- Ba2N2I (space group C2/c, No. 15): ML-r2SCAN+rVV10 estimated VBM–CBM gap 0.03 eV
- La4Pd5Pt2 (space group P2/m, No. 10): ML-DFT (r2SCAN) estimated VBM–CBM gap 0.00 eV
- CdAlBiS (space group R3m, No. 160), V(Cd)[0] center, μ_Cd at the Cd-rich limit: ML-r2SCAN+rVV10 E_f 1.44 eV
- glassy La0.49Si0.37Y0.14O0.842N0.562: ML-hybrid DFT (HSE06) (remark: a learned potential made the glass) estimated band gap Eg including band-tail states 3.75 eV
- junction between In0.3125Al0.6875As0.1875P0.8125 and AlAs, coherently strained to (110)-oriented GaAs: ML-HSE06 + SOC (remark: this method failed a lab check) conduction band lineup (AlAs measured from In0.3125Al0.6875As0.1875P0.8125) 0.03 eV
- Zr2Ni/AlSb (110) contact: ML-DFT (r2SCAN) interfacial energy per unit area (γ_int) 0.09 J m⁻²
- amorphous P68Fe25Ti7: ML-DFT (r2SCAN) (remark: a learned potential made the glass) material density 4.77 g cm⁻³
- LaBi3O9 (space group P-31m, No. 162), temperature: 300: ML-DFT (r2SCAN) Tr(κL)/3 of the isotopically pure material at room temperature (BTE, r2SCAN functional) 4.9 W/(m·K)
- La4InGe4 (space group C2/c): ML-DFT (r2SCAN) ΔEf -0.88 eV/atom
- X1-lutetium monosilicate: ML-DFT (r2SCAN) electron effective mass m* 0.48 m₀
- amorphous Sb68Ta21Ti11 oxynitride with 14% N: ML-hybrid DFT (HSE06) (remark: a learned potential made the glass) estimated band gap Eg including band-tail states 3.16 eV
- ScGe on InGaAs2(001): ML-r2SCAN with HSE06 band edges (remark: this method failed a lab check) barrier height ΦBn -0.28 eV
- NaAg2F8 (space group I422, No. 97): ML-hybrid DFT (HSE06) clamped-ion dielectric permittivity ε(∞) 2.78
- BaPdP2O7 (space group P-1, No. 2), (110) surface: ML-DFT (r2SCAN) surface energy γ 0.45 J m⁻²
- Cd3O2(SO4) (space group P-1, No. 2): ML-DFT (r2SCAN) hole effective mass mp* 2.58 m₀
- RbNaMgCl4 (space group Pna21, No. 33): ML-r2SCAN+rVV10 ΔEf -2.18 eV/atom
- KMnF3 (100) with a Pb2O3 (100) overlayer: ML-r2SCAN+rVV10 (remark: this method failed a lab check) ideal work of separation 0.81 J m⁻²
- In3AlSb4 (space group P-43m): ML-r2SCAN+rVV10 average linear thermal expansion coefficient at room temperature 5.2 ppm/K
- Pt(111) on BeO(10−10) (wurtzite structure): ML-r2SCAN+rVV10 with HSE06 band edges barrier height ΦBn 6.16 eV
- KH (110)/Cu2ZnSnS4 (100) junction: ML-r2SCAN+rVV10 with HSE06 band edges valence band lineup (KH measured from Cu2ZnSnS4) -0.25 eV
- a-Co75Si16W9: ML-DFT (r2SCAN) (remark: a learned potential made the glass; the modulus is about 15% above a fully relaxed glass's) elastic modulus 179 GPa
- Ba2LiTaRe2O12 (space group P-1, No. 2): ML-DFT (r2SCAN) electron effective mass m* 7.1 m₀
- CeNiGa (space group P6/mmm), (11-22) surface: ML-DFT (r2SCAN) WF 3.16 eV
- Ni2Cu (space group Immm, No. 71): ML-DFT (r2SCAN) shear modulus 83 GPa
- Mn6Ni5 (space group C2/m, No. 12), (023) surface: ML-DFT (r2SCAN) meta-GGA (r2SCAN) adsorption energy for *H -0.76 eV
- amorphous Cu82Hf18 oxide: ML-r2SCAN+rVV10 (remark: a learned potential made the glass) per-atom formation energy -1.75 eV/atom
- Ca3IrZn (space group P21/c, No. 14): ML-DFT (r2SCAN) estimated VBM–CBM gap 0.00 eV
- junction between ZnTe and GaAs1−xPx (x = 0.1875), coherently strained to (001)-oriented GaAs: ML-HSE06 + SOC (remark: this method failed a lab check) conduction band lineup (GaAs0.8125P0.1875 measured from ZnTe) -0.56 eV
- Zr4SnTa2O14 (space group C2/c), neutral O vacancy, O-rich: ML-hybrid DFT (HSE06) E_f 5.60 eV
- PaTiSn2ClO8 (space group Pbcn): ML-DFT (r2SCAN) ΔEf -2.61 eV/atom
- KNaThF6 (space group P-3, No. 147): ML-DFT (r2SCAN) ΔEf -3.84 eV/atom
- amorphous Hf78In22 oxide: ML-r2SCAN+rVV10 (remark: a learned potential made the glass) per-atom formation energy -3.34 eV/atom